LiZr3Te6 in P-3m1 by ML-HSE => estimated energy gap 0.00 eV
Li2BaLaMgScN4 in #4 by ML-HSE => estimated energy gap 2.67 eV
SrCu2S2 in #4 by ML-HSE => estimated energy gap 2.18 eV
potassium tetrafluoroscandate in #4 by ML-HSE => estimated energy gap 8.81 eV
CsSrH3 in R-3m by ML-HSE => estimated energy gap 3.66 eV
lithium indium diphosphate in #4 by ML-HSE => estimated energy gap 6.28 eV
Tl2CeBiS4 in #8 by ML-HSE => estimated energy gap 1.51 eV
NaMo6Br13 in #2 by ML-HSE => estimated energy gap 3.06 eV